Predictions of a model fitted to DFT for known or invented materials.

With ML-DFT (r2SCAN), we obtain for the (101) facet of Mg11Ge4BeTe16 (space group I-42m) a surface formation energy of 0.30 J m⁻².